# Surrogate-model predictions for real and hypothetical materials (not first-principles results)

Compound  Symmetry  Case  Functional  Remark  Result
PtMnO$_{4}$  C2/m, monoclinic  -  ML-HSE06  -  predicted band gap 2.67 eV
a-Y–Se (56 at.% Y and 44 at.% Se)  -  -  ML-r2SCAN+rVV10  a learned potential made the glass  energy of formation -1.53 eV/atom
Be$_{4}$MgSe$_{5}$  R3m, rhombohedral  -  ML-r2SCAN+rVV10  -  formation energy from the elements -1.00 eV/atom
amorphous As17Ga9Se74  -  -  an ML model of a learned potential  -  ρ$_{mass}$ 4.30 g/cc
Ca$_{2}$RuSi$_{2}$  Immm, orthorhombic  Ru–Si exchange defect, charge: 0  ML-r2SCAN  -  antisite pair formation energy (nearby sites) 1.86 eV
La$_{2}$OS$_{2}$  Pnma, orthorhombic  -  ML-HSE06  -  ε$_{inf}$ 5.28
ML antimony telluride on a ruthenium (10$\bar{1}$1) electrode  -  -  ML-r2SCAN+rVV10 with HSE06 band edges  this method failed a lab check  electron Schottky barrier -0.17 eV
a-Ge–Sb–Te–S (18 at.% Ge, 33 at.% Sb, 45 at.% Te and 4 at.% S)  -  -  an ML model of a learned potential  -  ρ$_{mass}$ 5.75 g/cc
a-SiCaWO$_{x}$ (Si:Ca:W = 64:20:16)  -  -  ML-r2SCAN+rVV10  a learned potential made the glass  Young's modulus E 55 GPa
V$_{3}$Pd electrode on hafnium oxide, interfacial oxygen 2 nm⁻²  -  -  ML-r2SCAN  a learned potential made the glass; this method failed a lab check  effective work function (EWF) 4.00 eV
β-(In$_{x}$Ga$_{1-x}$)$_{2}$O$_{3}$ (x = 0.125)/β-(Al$_{x}$Ga$_{1-x}$)$_{2}$O$_{3}$ (x = 0.625) interface on β-Al$_{0.5}$Ga$_{1.5}$O$_{3}$(001)  -  -  an ML model of a dielectric-dependent hybrid+SOC  this method failed a lab check  hole barrier from β-In$_{0.25}$Ga$_{1.75}$O$_{3}$ into β-Al$_{1.25}$Ga$_{0.75}$O$_{3}$ 0.25 eV
Ti$_{4}$MoAl  P2/m, monoclinic  -  ML-r2SCAN  -  plasma energy ħω_p 2.57 eV
Y$_{4}$Al$_{2}$InFeO$_{12}$  P2/c, monoclinic  -  ML-r2SCAN  -  predicted band gap 1.83 eV
titanium carbide on germanium (111)  -  -  ML-r2SCAN with HSE06 band edges  this method failed a lab check  electron Schottky barrier 0.49 eV
Ga$_{4}$SiSe$_{7}$  Pc, monoclinic  point defect N$_{\mathrm{Se}}$  ML-HSE06  further charges may be stable  trap level E$_{t}$ − E$_{v}$ (0/−1) 0.48 eV
In$_{x}$Al$_{1-x}$P (x = 0.5625)/aluminum arsenide interface on GaAs(001)  -  -  ML-HSE06+SOC  this method failed a lab check  hole barrier from In$_{0.5625}$Al$_{0.4375}$P into AlAs -0.15 eV
Ce$_{3}$Ni$_{2}$B$_{2}$S$_{3}$  I4/mmm, tetragonal  -  ML-r2SCAN  -  shear elastic modulus 60 GPa
a-Ga–Ge–Te–Se (23 at.% Ga, 30 at.% Ge, 14 at.% Te and 33 at.% Se)  -  -  ML-HSE06  a learned potential made the glass  predicted energy gap excluding band tails 1.81 eV
Hf3As  P42/n  (101) surface  ML-r2SCAN  -  WF 3.65 eV
Ba2Ca4Pd9O9  P3m1  -  ML-r2SCAN  -  predicted band gap 0.00 eV
Ba$_{4}$PtTi$_{2}$O$_{10}$  Cmce, orthorhombic  point defect C$_{\mathrm{O}}$  ML-DD-RSH-CAM  further charges may be stable  trap level E$_{t}$ − E$_{v}$ (0/−1) 3.20 eV
Sr3P4  Fdd2  (101) surface, from the bulk band edges  ML-HSE06  -  E$_{vac}$ − E$_{VBM}$ 3.79 eV
ZnS0.125Se0.875/Al0.0625Ga0.9375As0.75Sb0.25 on ZnSe(110)  -  -  ML-HSE06+SOC  this method failed a lab check  hole barrier from ZnS$_{0.125}$Se$_{0.875}$ into Al$_{0.0625}$Ga$_{0.9375}$As$_{0.75}$Sb$_{0.25}$ -1.41 eV
Sr$_{2}$MgAl$_{2}$As$_{4}$  C2/m, monoclinic  (1 0 0) facet, from the bulk band edges  ML-HSE06  -  E$_{vac}$ − E$_{VBM}$ 4.35 eV